Machine-learning estimates (not simulated directly):

Formula, Space group, Case, Functional, Remark, Result
tetragonal As₄BCuSi₂, I4̄, -, ML-r2SCAN meta-GGA, -, hole effective mass mp* 0.31 mₑ
triclinic O₁₂Sc₄Zr₃, P1̄, "(021̄)-oriented surface, from the bulk band edges", ML-r2SCAN meta-GGA, -, ionization energy 6.9 eV
orthorhombic Co₂Se₅Y₂, Imm2, (010)-oriented surface, ML-r2SCAN+rVV10, -, ionization energy 5.6 eV
R3̄m PtCoO₂(0001)/P6₃/mmc WSe₂(0001) stack, -, -, ML-r2SCAN+rVV10 with HSE06 band edges, this method failed a lab check, n-type Schottky barrier 0.6 eV
TiO2-terminated cubic perovskite-structured BaTiO₃(001)/Ni(111) interface, -, -, ML-r2SCAN+rVV10, this method failed a lab check, work of separation W_sep 1.8 J/m^2
amorphous ZrO₂–crystalline Cd₃Ti interface, -, -, ML-r2SCAN meta-GGA, a learned potential made the glass; this method failed a lab check, "Φm,eff 3.7 eV"
tetragonal CoIr₂, I4/mcm, (101)-oriented surface, ML-r2SCAN meta-GGA, -, vacuum work function 5.0 eV
"melt-quenched amorphous S-As-Se-W (26 at.% As, 24 at.% Se and 7 at.% W, balance S)", -, -, ML-r2SCAN with HSE06's shift, a learned potential made the glass; this method failed a lab check, estimated Tauc band gap 1.7 eV
monoclinic La₂O₆S, C2/c, -, ML-r2SCAN meta-GGA, -, me* 2.4 mₑ
Pd8B2As, C2/m, -, ML-r2SCAN meta-GGA, without LO-TO splitting, highest Γ-point phonon frequency 468 cm-1
Fm3̄m Au(111) on an I4/mcm CuAl₂(101) substrate, -, -, ML-r2SCAN+rVV10, this method failed a lab check, work of separation W_sep 2.7 J/m^2
tetragonal As₄Be₂GeSn, I4̄, -, ML-r2SCAN meta-GGA, -, r2SCAN-BTE orientationally averaged lattice thermal conductivity at 300 K in the isotopically pure limit 31 W/(m K)
KNaMgSnSe4, P-42c, temperature: 300, ML-r2SCAN+rVV10, -, r2SCAN-BTE orientationally averaged lattice thermal conductivity at 300 K in the isotopically pure limit 1.3 W/(m K)
tetragonal O₄SbY, I4₁/amd, "neutral V_{O}, O-rich", ML-r2SCAN meta-GGA, -, energy of formation 2.7 eV
tetragonal Ba₂GaO₆W, P4/nnc, (112)-oriented surface, ML-r2SCAN+U, -, specific surface energy 1.0 J/m^2
Ra2MgSi2O7, P-421m, Y on Mg's site, ML-HSE06 hybrid DFT, further charges may be stable, ε(0/-) − Ev 6.0 eV